At the ML-r2SCAN level, CaSnSiO₅ [C2/c, #15] shows a hydrostatic bulk modulus of 117 GPa.
According to ML-r2SCAN+rVV10, Li₂ZnTe₂As₂ [I4₁/a, #88] has a hydrostatic bulk modulus of 35 GPa.
According to ML-r2SCAN, TlBi₄Te₇AuS₃ [P2₁/m, #11] has a hydrostatic bulk modulus of 26 GPa.
According to ML-r2SCAN, MgFeRuSi₂ [I4̄m2, #119] has a hydrostatic bulk modulus of 145 GPa.
At the ML-r2SCAN level, CaY2Cu2 [P4/mbm] shows a hydrostatic bulk modulus of 53 GPa.
According to ML-r2SCAN, Sr5Rh4Ir [P4/mmm] has a hydrostatic bulk modulus of 61 GPa.
According to ML-r2SCAN, TiGe₂Al [I4̄m2, #119] has a hydrostatic bulk modulus of 113 GPa.
At the ML-r2SCAN level, Sc4GeSbTe2 [P2/m] shows a hydrostatic bulk modulus of 70 GPa.
According to ML-r2SCAN, Ca3ZrGe6PRh14 [I4/mmm] has a hydrostatic bulk modulus of 154 GPa.
According to ML-r2SCAN, Y₃ZrSiAs₂P₆ [Cmcm, #63] has a hydrostatic bulk modulus of 92 GPa.
At the ML-r2SCAN level, La₅Th₃N₈ [C2/m, #12] shows a hydrostatic bulk modulus of 143 GPa.
At the ML-r2SCAN level, Ag₄GeF₁₀ [I4/m, #87] shows a hydrostatic bulk modulus of 70 GPa.
At the ML-r2SCAN level, Ge₃Mg [P4/mmm, #123] shows a hydrostatic bulk modulus of 63 GPa.
At the ML-r2SCAN+U+rVV10 level, cobaltous sulfate (CoSO₄) [I4̄, #82] shows a hydrostatic bulk modulus of 18 GPa.
At the ML-r2SCAN level, ScMgAg2 [Fm-3m] shows a hydrostatic bulk modulus of 81 GPa.
At the ML-r2SCAN level, Sr₇Ru(BO₃)₆ [R3̄, #148] shows a hydrostatic bulk modulus of 79 GPa.
At the ML-r2SCAN+rVV10 level, Tb₁₀B₂Br₁₅ [P1̄, #2] shows a hydrostatic bulk modulus of 28 GPa.
At the ML-r2SCAN level, Ca₃V₆O₆N₈ [I4₁/a, #88] shows a hydrostatic bulk modulus of 110 GPa.
At the ML-r2SCAN level, MgAu2ZnGa [P4/mmm] shows a hydrostatic bulk modulus of 94 GPa.
At the ML-r2SCAN level, MnAu₅Al [P4/mmm, #123] shows a hydrostatic bulk modulus of 127 GPa.
At the ML-r2SCAN level, Ba₂Cu₂TeO₆Br₂ [P2₁/c, #14] shows a hydrostatic bulk modulus of 53 GPa.
According to ML-r2SCAN, Ba4In7GaCu3Au3 [F-43m] has a hydrostatic bulk modulus of 50 GPa.
At the ML-r2SCAN level, La3CoSi3 [C2/m] shows a hydrostatic bulk modulus of 63 GPa.
According to ML-r2SCAN, K₂WO₃Se [C2/m, #12] has a hydrostatic bulk modulus of 21 GPa.